Estimates for ideal, clean interfaces

cubic GeTe(100) covered by cubic OsSi(100) was studied in ML-predicted r²SCAN+rVV10, where its interface separation energy equals 2.2 J/m2.

Within ML-predicted r²SCAN+rVV10, cubic RbBr(100) covered by face-centered cubic Al(111) (remark: this method failed a lab check: work of separation) is found to have an interface separation energy of 0.2 J/m2.

Within ML-predicted r²SCAN+rVV10, cubic InSb(110) covered by tetragonal FePd(001) (remark: this method failed a lab check: work of separation) is found to have an interface separation energy of 1.9 J/m2.

Within ML-predicted r²SCAN+rVV10, trigonal CdAs2O6(10-11) covered by 3C-Ag(111) (remark: this method failed a lab check: work of separation) is found to have an interface separation energy of 0.8 J/m2.

cubic PbSe(100) covered by tetragonal FeNi(001) was studied in ML-predicted r²SCAN+rVV10 (remark: this method failed a lab check: work of separation), where its interface separation energy equals 1.9 J/m2.

Within ML-predicted r²SCAN+rVV10, Fm-3m Au(110) on Cmcm ZrSi2(001) is found to have an interface separation energy of 2.6 J/m2.

Within ML-predicted r²SCAN+rVV10, cubic PbSe(111) covered by rhombohedral SmSI(0001) is found to have an interface separation energy of 0.3 J/m2.

Within ML-predicted r²SCAN+rVV10, monoclinic Ga2O3(100) covered by tetragonal InGaAs2(001) [zincblende (100)] is found to have an interface separation energy of 0.6 J/m2.

lithiophosphate-structured Li3PO4(110) with a Pt(111) overlayer was studied in ML-predicted r²SCAN+rVV10 (remark: this method failed a lab check: a work of adhesion's change between two substrates), where its work of interfacial separation per unit area equals 0.7 J/m2.

fcc Cu(100) covered by orthorhombic BiTi8O7(010) was studied in ML-predicted r²SCAN+rVV10, where its interface separation energy equals 2.2 J/m2.

Within ML-predicted r²SCAN+rVV10, P-421c Pd4S(100) on P63/mmc Na3P(0001) (remark: this method failed a lab check: work of separation) is found to have an interface separation energy of 1.7 J/m2.

Within ML-predicted r²SCAN+rVV10, cubic CdTe(110) covered by orthorhombic InS(010) is found to have an interface separation energy of 0.5 J/m2.

Within ML-predicted r²SCAN+rVV10, Fm-3m Rh2P(100) on Pnma SrRuO3(010) is found to have an interface separation energy of 3.5 J/m2.

Within ML-predicted r²SCAN+rVV10, monoclinic tungsten trioxide-structured WO3(−101) with a NiAl(110) overlayer (remark: this method failed a lab check: a work of adhesion's change between two substrates) is found to have a work of interfacial separation per unit area of 1 J/m2.

W5Si3-type V5Si3(110) covered by rhombohedral perovskite LaCuO3(11-20) was studied in ML-predicted r²SCAN+rVV10, where its interface separation energy equals 4.8 J/m2.

Within ML-predicted r²SCAN+rVV10, cubic PbS(100) covered by tetragonal TlInSe2(211) is found to have an interface separation energy of 0.4 J/m2.

Ibam Ti6Ge5(110) on Fd-3m YIr2(111) was studied in ML-predicted r²SCAN+rVV10, where its interface separation energy equals 4.3 J/m2.

cubic Pd13Te3(100) covered by cubic TiC(100) was studied in ML-predicted r²SCAN+rVV10, where its interface separation energy equals 2.1 J/m2.

cubic La(111) covered by hexagonal Ru(0001) was studied in ML-predicted r²SCAN+rVV10, where its interface separation energy equals 3.8 J/m2.

hexagonal CrSi2(10-10) covered by half-Heusler TmNiSb(110) was studied in ML-predicted r²SCAN+rVV10, where its interface separation energy equals 3.1 J/m2.

Within ML-predicted r²SCAN+rVV10, cubic TiRu(100) covered by TaN(11-20) [P-62m] is found to have an interface separation energy of 4.8 J/m2.

Within ML-predicted r²SCAN+rVV10, Im-3m K(100) on Fm-3m Ir(111) is found to have an interface separation energy of 1.7 J/m2.

Within ML-predicted r²SCAN+rVV10, orthorhombic SrHfO3(101) covered by tetragonal AgLaOS(001) is found to have an interface separation energy of 1.3 J/m2.

Within ML-predicted r²SCAN+rVV10, orthorhombic ZnSb(100) covered by cubic SrHg(110) (remark: this method failed a lab check: work of separation) is found to have an interface separation energy of 1 J/m2.

cubic Cs2TeCl6(110) covered by tetragonal TaO2(110) was studied in ML-predicted r²SCAN+rVV10 (remark: this method failed a lab check: work of separation), where its interface separation energy equals 0.6 J/m2.

orthorhombic HfSi(110) covered by face-centered cubic Th(100) was studied in ML-predicted r²SCAN+rVV10, where its interface separation energy equals 2.5 J/m2.

Within ML-predicted r²SCAN+rVV10, orthorhombic Na2PtO2(010) covered by tetragonal Nb3B2(110) (remark: this method failed a lab check: work of separation) is found to have an interface separation energy of 2.1 J/m2.

Within ML-predicted r²SCAN+rVV10, P4/mmm FePt(101) on P-3m1 BaMg2Sb2(0001) (remark: this method failed a lab check: work of separation) is found to have an interface separation energy of 1.9 J/m2.

Within ML-predicted r²SCAN+rVV10, hexagonal Hf5Ge3(10-10) covered by cubic LaS(100) is found to have an interface separation energy of 2 J/m2.

Within ML-predicted r²SCAN+rVV10, CaF2-type NiSi2(110) covered by trigonal Ta2C(0001) is found to have an interface separation energy of 4.3 J/m2.

Within ML-predicted r²SCAN+rVV10, tetragonal MnIr(110) covered by tetragonal Ir3Si(101) is found to have an interface separation energy of 5 J/m2.

cubic TaC(100) covered by orthorhombic PtGe2(010) was studied in ML-predicted r²SCAN+rVV10, where its interface separation energy equals 1.4 J/m2.